Surrogate-model predictions for materials that may not exist:

[ML-r²SCAN with HSE06 band edges] OSrTeZn (P6_3mc), oxygen self-interstitial (O_i) (remark: further charges may be stable): transition level above valence band (+1/0) = 0.23 eV
[an ML model of a dielectric-dependent hybrid+SOC] junction between Sr0.5Ca0.5HfO3 and BiSc0.25In0.75O3 (substrate: SrZr0.75Hf0.25O3(001)) (remark: this method failed a lab check): electron barrier from the first layer into the second = -1.62 eV
[ML-DFT-r2SCAN] crystalline MoZr/HfO2 interface, with 2 interfacial O atoms per nm² (remark: a learned potential made the glass; this method failed a lab check): effective work function = 3.68 eV
[ML-DFT-r2SCAN] Sb3Pd on amorphous ZrO2 (remark: a learned potential made the glass; this method failed a lab check): effective work function = 4.67 eV
[ML-DFT-r2SCAN] amorphous In12Se79S9 (remark: a learned potential made the glass): static dielectric constant = 11.6
[ML-r²SCAN+rVV10 with HSE06 band edges] I-42m Zr3GeO8(001) on P-3m1 SrMg2Sb2(0001): valence offset (film less substrate) = -4.42 eV
[ML-DFT-HSE06] AlO5SrTa (P4/nbm): electronic permittivity = 3.43
[ML-DFT-r2SCAN] amorphous Co84Si13Ga3 (remark: a learned potential made the glass): formation energy = -0.01 eV/atom
[ML-DFT-r2SCAN] TiZrN2 (P4/mmm), (110) surface: adsorption energy of F by r2SCAN = -2.43 eV
[ML-r²SCAN+rVV10] Zn3CrS8 (R-3m): formation energy = -0.49 eV/atom
[an ML model of a dielectric-dependent hybrid+SOC] junction between AgNbO3 and K0.5Na0.5TaO3 (substrate: PrScO3(001)) (remark: this method failed a lab check): hole barrier from the first layer into the second = 0.79 eV
[ML-HSE06+SOC] junction between InAlAs (In fraction 0.4375) and Hg0.125Zn0.375Mg0.5Se (substrate: Ge(110)) (remark: this method failed a lab check): hole barrier from the first layer into the second = 1.01 eV
[ML-HSE06+SOC] In0.375Ga0.625As/In0.125Al0.625Ga0.25As0.5Sb0.5 on InAs(001) (remark: this method failed a lab check): electron barrier from the first layer into the second = 1.00 eV
[ML-r²SCAN+rVV10] MoSi2N4 monolayer in contact with Tl (0001): unrelaxed work of separation = 0.33 J/m²
[ML-r²SCAN+rVV10] PtSe2 monolayer in contact with Rh (110): unrelaxed work of separation = 1.98 J/m²
[ML-r²SCAN with hybrid band edges] film of PO1.82N0.45 on WS2 monolayer (remark: a learned potential made the glass; this method failed a lab check): electron barrier = 2.58 eV
[ML-DFT-r2SCAN] Ba10Cu6Ni5Ti15 (C2/m): formation energy = -0.01 eV/atom
[ML-r²SCAN+rVV10] (302) Fe2Sb2TaV surface (Pm), from the bulk band edges: ionization energy = 4.48 eV
[ML-DFT-r2SCAN] chromium metal (P4_132), Zr as a dilute alloying solute: heat of solution from its element = 1.50 eV
[ML-r²SCAN+U] GeMoO4 (P213), (201) surface: ionization energy = 6.80 eV
[ML-DFT-HSE06] BiLiMg2Te4 (Pmn2_1): estimated band gap = 2.00 eV
[ML-DFT-r2SCAN] Cl6K2O18Ti (R-3): mean electron effective mass = 16.9 m_e
[ML-r²SCAN+rVV10 with HSE06 band edges] ZrS2 monolayer in contact with Mg (0001) (remark: this method failed a lab check): electron barrier = 0.34 eV
[ML-r²SCAN+rVV10 with HSE06 band edges] P21/c La2Si2O7(011) on R-3m Bi2Te3(0001): valence offset (film less substrate) = -0.84 eV